Estimated by a model fitted to DFT

Calculations on the Ni₂Si(100)–Na(110) interface with ML-estimated r2SCAN+rVV10 (remark: this method has passed no lab check, and failed one on pairs that react) yield an ideal work of separation of 1.6 J/m^2.